Calculated results with some random noise added

With approximate hybrid DFT (HSE06), we obtain for the lithium–titanium complex (Li_i–Ti_Hf) in m-hafnia a binding energy for Ti_Hf^{-2} + Li_i^{+1} → (Ti_Hf-Li_i)^{-1} (> 0 is attractive) of 1.08 eV.